README: all listed values are machine-learned estimates of what the stated method would give and should not be cited as calculations or measurements. Some random noise has been added.

[ML-predicted r2SCAN+rVV10] The work of separation for an interface holding 5.0 B atoms per square nanometre between Mo(110) and Si-terminated FeSi-structured CoSi(111) (remark: this method has passed no lab check, and failed one on pairs that react) is 4.6 J/m2.
System: the Ag(111)/rutile-structured IrO₂(110) interface with 2.1 atoms/nm² of P (remark: this method has passed no lab check, and failed one on pairs that react); functional: ML-predicted r2SCAN+rVV10; work of separation after relaxation: about 1.65 J/m2.
Within the ML-predicted r2SCAN+rVV10 approximation, the relaxed interfacial work of separation for a film of In(101) on ZrO₂(111) (baddeleyite type) with 3/4 ML of O at the interface (remark: this method failed a lab check: a work of adhesion's change between two substrates) takes the value about 1.2 J/m2.
Modelling bismite-structured Bi₂O₃(-101) covered first with an amount of C equivalent to 0.80 ML and then with Ti(0001) (remark: this method failed a lab check: a work of adhesion's change between two substrates) with ML-predicted r2SCAN+rVV10, one finds that the work of separation after relaxation is 4.40 J/m2.
Checked the ML-predicted r2SCAN meta-GGA relaxed interfacial work of separation for an overlayer of Os(0001) on rhenium diboride-structured ReB₂(11-20) with 10.7 O atoms per square nanometre at the buried interface (remark: not checked against measurements) and got about 1.5 J/m2.
Checked the ML-predicted r2SCAN meta-GGA work of separation (relaxed, with the impurity staying on whichever surface gives the lower energy) for the Cr(110)/SiO₂(101) (α-cristobalite type) interface after the addition of F at an areal density of 7.3 nm^-2 (remark: not checked against measurements) and got 0.1 J/m2.
The interfacial work of separation that ML-predicted r2SCAN+rVV10 assigns to a film of Ir(111) on Al-terminated 312 MAX-structured Ti₃AlC₂(0001) with Zr at 0.44 monolayer coverage at the interface (remark: this method has passed no lab check, and failed one on pairs that react) is 2.8 J/m2.
Entry for the interface between Pd(111) and sinoite-structured Si₂N₂O(110) containing Cr at an areal density of 7.9 nm^-2 (remark: this method failed its lab check): ML-predicted r2SCAN+rVV10 work of separation = 2.6 J/m2.
For the Nb(110)/ζ-Fe2N-structured V₂C(111) boundary decorated with Zr at a coverage of 0.92 ML (remark: this method has passed no lab check, and failed one on pairs that react), the separation energy per unit area (after relaxation, impurity kept on the side that minimizes the energy) at the ML-predicted r2SCAN+rVV10 level of theory is 3.5 J/m2.
In the ML-predicted r2SCAN+rVV10 description of an interface holding O at 7.7 atoms per nm² between Sr(001) and rock salt-structured ZrC(001) (remark: this method has passed no lab check, and failed one on pairs that react), the relaxed work of separation (impurity left on the energetically preferred surface) is about 0.4 J/m2.
The ML-predicted r2SCAN meta-GGA prediction for the interfacial work of separation (both surfaces relaxed, impurity retained by the one that binds it more strongly) of the Co(0001)/Ti-terminated tetragonal perovskite-structured PbTiO₃(100) junction incorporating 7.7e14 H atoms per square centimetre (remark: not checked against measurements) is about 0.9 J/m2.
Checked the ML-predicted r2SCAN+rVV10 interfacial work of separation for Pt(001) on Fe2P-structured Pd₂Si(11-21) with Cr impurities at 7.5e14 cm⁻² trapped beneath the film (remark: this method has passed no lab check, and failed one on pairs that react) and got about 3.58 J/m2.
Result for the Li(110)/wurtzite-structured ZnO(10-10) boundary decorated with S at an areal density of 4.0 nm^-2 (remark: this method failed a lab check: a work of adhesion's change between two substrates), ML-predicted r2SCAN+rVV10 level, relaxed film-substrate work of separation: 1.7 J/m2.
The ML-predicted r2SCAN+rVV10 prediction for the work of separation (relaxed, with the impurity staying on whichever surface gives the lower energy) of Os(0001) on Pt-terminated delafossite-structured PtCoO₂(0001) with P at 1/4 monolayer coverage where the two meet (remark: this method has passed no lab check, and failed one on pairs that react) is about 4.2 J/m2.
Based on ML-predicted r2SCAN meta-GGA, the relaxed work of separation (impurity left on the energetically preferred surface) for Pd(111) bonded to Pt-terminated delafossite-structured PtCoO₂(0001) with O at 3/4 monolayer coverage in between (remark: not checked against measurements) is estimated at 2.41 J/m2.
